Machine-learning estimates, not calculations

Task: estimate the ML-r²SCAN+rVV10 result for Fm-3m Ag(110) on Pca21 PtGeSe(100) (remark: this method failed a lab check: work of separation).
Answer: work per unit area to separate the interface into two free surfaces 1.53 J m⁻²

Q: What does ML-r²SCAN+rVV10 give for P6/mmm TaB2(10-11) on Pnma SrRuO3(010)?
A: The work per unit area to separate the interface into two free surfaces is 2.99 J m⁻².